crystal & space group & functional & predicted band gap E$_{g}$ [eV] \\
\hline
NaBa$_{2}$ReO$_{6}$ & I4/m & ML-GW (G0W0@r2SCAN) & 3.91 \\